A fitted model's guesses (not calculations)

ML-r2SCAN+rVV10 run on monoclinic SrBiSb [#11] finished: solar absorptance of an opaque sample = 45.7 %
ML-r2SCAN meta-GGA run on Ta2RuNi [P4/mmm] finished: solar absorptance of an opaque sample = 38.3 %
ML-r2SCAN meta-GGA run on orthorhombic Al4Ti3Nb [#25] finished: solar absorptance of an opaque sample = 43.5 %
ML-r2SCAN+rVV10 run on monoclinic Sr2GeInP [#6] finished: solar absorptance of an opaque sample = 60.7 %
ML-r2SCAN meta-GGA run on orthorhombic Sc3CrB7 [#63] finished: solar absorptance of an opaque sample = 52.3 %
ML-r2SCAN meta-GGA run on hexagonal La2Pt7Ga12 [#174] finished: solar absorptance of an opaque sample = 40.0 %
ML-r2SCAN meta-GGA run on Mg3Rh4Ge4 [I-43m] finished: solar absorptance of an opaque sample = 47.3 %
ML-r2SCAN meta-GGA run on orthorhombic Ca2Mg3Sr [#69] finished: solar absorptance of an opaque sample = 24.3 %
ML-r2SCAN meta-GGA run on tetragonal Hf2TiNi2Te3Rh3 [#99] finished: solar absorptance of an opaque sample = 52.5 %
ML-r2SCAN meta-GGA run on orthorhombic TiZrCr [#74] finished: solar absorptance of an opaque sample = 39.8 %
ML-r2SCAN meta-GGA run on monoclinic CaInGa [#5] finished: solar absorptance of an opaque sample = 41.2 %
ML-r2SCAN meta-GGA run on tetragonal Nb3CuZn2 [#123] finished: solar absorptance of an opaque sample = 38.6 %
ML-r2SCAN meta-GGA run on hexagonal Sc3PdPtAu3 [#174] finished: solar absorptance of an opaque sample = 43.0 %
ML-r2SCAN meta-GGA run on tetragonal GdIr2B2 [#129] finished: solar absorptance of an opaque sample = 48.1 %
ML-r2SCAN meta-GGA run on monoclinic W3RuIn3Ge2 [#5] finished: solar absorptance of an opaque sample = 48.0 %
ML-r2SCAN meta-GGA run on Pd2Rh3Zn3 [Immm] finished: solar absorptance of an opaque sample = 32.8 %
ML-r2SCAN meta-GGA run on orthorhombic ScTcGa [#74] finished: solar absorptance of an opaque sample = 39.2 %
ML-r2SCAN meta-GGA run on trigonal Ti10V3GaS2O4 [#147] finished: solar absorptance of an opaque sample = 42.4 %
ML-r2SCAN meta-GGA run on tetragonal Sr9In2Ni [#123] finished: solar absorptance of an opaque sample = 40.0 %
ML-r2SCAN meta-GGA run on tetragonal La2Mg2Ni3Ru2 [#129] finished: solar absorptance of an opaque sample = 39.1 %
ML-r2SCAN meta-GGA run on tetragonal Au2RhIn [#123] finished: solar absorptance of an opaque sample = 42.8 %
ML-r2SCAN meta-GGA run on cubic ZrRuPAl [#216] finished: solar absorptance of an opaque sample = 45.1 %
ML-r2SCAN meta-GGA run on rhombohedral Mn7Cu2RuSe6 [#166] finished: solar absorptance of an opaque sample = 60.8 %
ML-r2SCAN meta-GGA run on Ag6AuSn [Pmm2] finished: solar absorptance of an opaque sample = 21.3 %